# A fitted model's guesses for real and hypothetical materials

Mg5Zn4Ag [P212121]; ML-r²SCAN; plasma frequency along the direction where it is highest: 6.88 eV
Sr2Mg4Sn3Sb [P-4m2, tetragonal]; ML-r²SCAN; plasma frequency along the direction where it is highest: 5.20 eV
Lu9Al3N2 [P-3m1, trigonal]; ML-r²SCAN; plasma frequency along the direction where it is highest: 2.70 eV
La5N4Te [Immm, orthorhombic]; ML-r²SCAN; plasma frequency along the direction where it is highest: 2.95 eV
LaIrCrO [P-62m, hexagonal]; ML-r²SCAN; plasma frequency along the direction where it is highest: 2.93 eV
La2NiRhMg4 [Amm2]; ML-r²SCAN; plasma frequency along the direction where it is highest: 3.89 eV
BaPtAl6 [Imm2, orthorhombic]; ML-r²SCAN; plasma frequency along the direction where it is highest: 5.12 eV
Sc4Zn3Ga16 [P4/mmm, tetragonal]; ML-r²SCAN; plasma frequency along the direction where it is highest: 5.20 eV
Co4Sb5Si [C2/m, monoclinic]; ML-r²SCAN; plasma frequency along the direction where it is highest: 3.60 eV
Mn2Pd9Mg [P4/mmm, tetragonal]; ML-r²SCAN; plasma frequency along the direction where it is highest: 4.66 eV
Ta2Re3Rh [P4/m, tetragonal]; ML-r²SCAN; plasma frequency along the direction where it is highest: 4.32 eV
ordered Hf0.5Ti0.5Ni7 [Amm2, orthorhombic]; ML-r²SCAN; plasma frequency along the direction where it is highest: 3.50 eV